Machine-learning estimates, not calculations

Formula, Functional, Remark, Work of separation [J/m²]
Nb3Pt(110) [Pm-3n]/NdMg2(110) [Fd-3m], ML-r2SCAN+rVV10, -, 3.32
Hf5Al3N(10-10) [P63/mcm]/Ni3Se2(10-11) [R32], ML-r2SCAN+rVV10, -, 2.28
Mg2SiO4(101) [Pnma]/MgGeAs2(100) [I-42d], ML-r2SCAN+rVV10, -, 1.47
Th(111) [Fm-3m]/AgI(111)A [F-43m], ML-r2SCAN+rVV10, this method failed a lab check: work of separation, 1.39
Cu(100) [Fm-3m]/Cu3NbS4(110) [P-43m], ML-r2SCAN+rVV10, this method failed a lab check: work of separation, 1.27
W(100) [Im-3m]/HoHg(111) [Pm-3m], ML-r2SCAN+rVV10, -, 3.47
CaAg(111) [Cmcm]/RuAl(100) [Pm-3m], ML-r2SCAN+rVV10, -, 3.22
NbN(100) [Fm-3m]/Dy(0001) [P63/mmc], ML-r2SCAN+rVV10, -, 2.81
film of Nb(110) on Mo-terminated MoB2(0001) (rhombohedral MoB2 structure), ML-r2SCAN+rVV10, "this method has passed no lab check, and failed one on pairs that react", 5.11
Fm-3m Ni(110) on P63/mmc PtSb(10-11), ML-r2SCAN+rVV10, -, 3.06
Sr2Ge(100) [Pnma]/NdBO3(101) [Pnma], ML-r2SCAN+rVV10, -, 1.21
Fd-3m HfMo2(100) on Pnma Sb2S3(100), ML-r2SCAN+rVV10, this method failed a lab check: work of separation, 3.68
YGe3(010) [Cmcm]/CuGaO2(01-12) [R-3m], ML-r2SCAN+rVV10, this method failed a lab check: work of separation, 1.6
V3Si(100) [Pm-3n]/FeRh(110) [Pm-3m], ML-r2SCAN+rVV10, -, 4.13
ZrTe(11-20) [P-6m2]/AuZn(110) [Pm-3m], ML-r2SCAN+rVV10, -, 1.65
P-3m1 Co2AlSi2(01-11) on I-4 Cu2ZnSnSe4(100), ML-r2SCAN+rVV10, this method failed a lab check: work of separation, 1.32